{"formula": "bilayer AlSiSe3", "xc": "ML-r2SCAN+rVV10", "remark": "this method failed a lab check", "reversible work of separation per unit interface area [J/m^2]": 0.25}
{"formula": "V3SiTe6 homobilayer", "xc": "ML-r2SCAN+rVV10", "remark": "this method failed a lab check", "reversible work of separation per unit interface area [J/m^2]": 0.34}
{"formula": "PtTe homobilayer", "xc": "ML-r2SCAN+rVV10", "remark": "this method failed a lab check", "reversible work of separation per unit interface area [J/m^2]": 0.71}
{"formula": "ThS2 homobilayer", "xc": "ML-r2SCAN+rVV10", "remark": "this method failed a lab check", "reversible work of separation per unit interface area [J/m^2]": 0.35}
{"formula": "ThS3 homobilayer", "xc": "ML-r2SCAN+rVV10", "remark": "this method failed a lab check", "reversible work of separation per unit interface area [J/m^2]": 0.28}
{"formula": "GeBr2 homobilayer", "xc": "ML-r2SCAN+rVV10", "remark": "this method failed a lab check", "reversible work of separation per unit interface area [J/m^2]": 0.21}
{"formula": "Ba(OH)2(H2O) homobilayer", "xc": "ML-r2SCAN+rVV10", "remark": "this method failed a lab check", "reversible work of separation per unit interface area [J/m^2]": 0.58}
{"formula": "BaTeO3 homobilayer", "xc": "ML-r2SCAN+rVV10", "remark": "this method failed a lab check", "reversible work of separation per unit interface area [J/m^2]": 0.37}
{"formula": "TaTe4Se homobilayer", "xc": "ML-r2SCAN+rVV10", "remark": "this method failed a lab check", "reversible work of separation per unit interface area [J/m^2]": 0.34}
{"formula": "Y2SiTe4 homobilayer", "xc": "ML-r2SCAN+rVV10", "remark": "this method failed a lab check", "reversible work of separation per unit interface area [J/m^2]": 0.27}
{"formula": "bilayer Cu2S", "xc": "ML-r2SCAN+rVV10", "remark": "this method failed a lab check", "reversible work of separation per unit interface area [J/m^2]": 0.40}
{"formula": "Bi2GeTe4 homobilayer", "xc": "ML-r2SCAN+rVV10", "remark": "this method failed a lab check", "reversible work of separation per unit interface area [J/m^2]": 0.32}